Machine-learning estimates, not calculations

SiC [F-43m], interstitial P (P(i)) diffusion, 3C, q=-1
functional: surrogate HSE06 hybrid DFT
migration barrier: 1.67 eV

Si, Te–Ta complex (Te(Si)–Ta(Si))
functional: estimated HSE06 hybrid DFT
remark: shallow levels aren't counted
transition level above valence band (+2/+1): 0.3 eV

GaN, Sc–Mo complex (Sc(Ga)–Mo(Ga))
functional: estimated HSE06 hybrid DFT
remark: shallow levels aren't counted
transition level above valence band (+2/+1): 1.53 eV

BeO [P63mc], Cu migration by the interstitial mechanism, wurtzite, charge +2
functional: ML-predicted HSE06 hybrid DFT
migration barrier: 0.95 eV

molybdenite (MoS2) [P63/mmc], Ni–C complex (Ni(Mo)–C(S))
functional: ML-HSE06 hybrid DFT
binding energy (positive if they attract) (C_S(0) + Ni_Mo(0) → C_S–Ni_Mo(0)): 0.72 eV

ZnO, Y–C complex (Y(Zn)–C(Zn))
functional: surrogate HSE06 hybrid DFT
binding energy (positive if they attract) (C_Zn(0) + Y_Zn(+1) + e⁻ → C_Zn–Y_Zn(0)): 0.81 eV

alpha-Al2O3, Fe–F complex (Fe(Al)–F(O))
functional: estimated HSE06 hybrid DFT
remark: shallow levels aren't counted
transition level above valence band (+3/+2): 0.03 eV

zinc blende ZnS [F-43m], boron replacing zinc next to lithium replacing zinc
functional: estimated HSE06 hybrid DFT
binding energy (positive if they attract) (Fermi level at the valence band's top): 0.57 eV

α-quartz SiO2 [P3221], N–Al complex (N(O)–Al(Si))
functional: ML-HSE06 hybrid DFT
binding energy (positive if they attract) (Al_Si(-1) + N_O(-1) → Al_Si–N_O(-2)): -1.78 eV

α-CaF2, O–Al complex (O(i)–Al(Ca))
functional: ML-predicted HSE06 hybrid DFT
binding energy (positive if they attract) (between neutral defects): 5.44 eV

AlN, diffusion of Al-site Ta via Al vacancies, q=-1
functional: ML-estimated HSE06 hybrid DFT
migration barrier: 2.87 eV

anatase TiO2 [I41/amd], vacancy–Zr complex (Vac(Ti)–Zr(Ti))
functional: estimated HSE06 hybrid DFT
binding energy (positive if they attract) (Zr_Ti(0) + v_Ti(0) + h⁺ → Zr_Ti–v_Ti(+1)): 0.48 eV

hafnon (HfSiO4), N–C complex (N(O)–C(O))
functional: surrogate HSE06 hybrid DFT
remark: shallow levels aren't counted
transition level below conduction band (+1/0): 3.47 eV

Ge [Fd-3m], Fe migration by the interstitial mechanism, diamond-cubic, charge +2
functional: ML-estimated r2SCAN meta-GGA
migration barrier: 0.4 eV

2H-WSe2 [P63/mmc], Ge on W's site next to Zr on W's site
functional: ML-estimated HSE06 hybrid DFT
remark: shallow levels aren't counted
transition level above valence band (0/-1): 0.11 eV

monoclinic Ga2O3, Na–Fe complex (Na(Ga)–Fe(Ga))
functional: estimated HSE06 hybrid DFT
binding energy (positive if they attract) (between neutral defects): 0.47 eV

MgO, vacancy–Ni complex (Vac(Mg)–Ni(Mg))
functional: ML-predicted HSE06 hybrid DFT
binding energy (positive if they attract) (Fermi level at the valence band's top): 0.6 eV

GaP, interstitial Pt (Pt(i)) diffusion, q=+2
functional: ML-predicted HSE06 hybrid DFT
migration barrier: 0.95 eV

baddeleyite (ZrO2), Ta–Be complex (Ta(Zr)–Be(Zr))
functional: ML-HSE06 hybrid DFT
binding energy (positive if they attract) (Fermi level at mid-gap): 0.6 eV

2H-WS2, Mn–Cu complex (Mn(W)–Cu(W))
functional: ML-estimated HSE06 hybrid DFT
remark: shallow levels aren't counted
transition level below conduction band (0/-1): 1.2 eV

rhombohedral LaAlO3 [R-3c], H–S complex (H(i)–S(O))
functional: ML-estimated HSE06 hybrid DFT
binding energy (positive if they attract) (between neutral defects): 0.37 eV

bixbyite In2O3 [Ia-3], O–La complex (O(i)–La(In))
functional: estimated HSE06 hybrid DFT
remark: shallow levels aren't counted
transition level above valence band (+1/0): 1.01 eV

rutile SnO2, Zr–O complex (Zr(Sn)–O(Sn))
functional: ML-HSE06 hybrid DFT
remark: shallow levels aren't counted
transition level above valence band (+1/0): 1.15 eV

HfZrO4 [Pc], Ti–Ta complex (Ti(Hf)–Ta(Zr)), an ordered alloy
functional: ML-HSE06 hybrid DFT
binding energy (positive if they attract) (Fermi level at mid-gap): 0.14 eV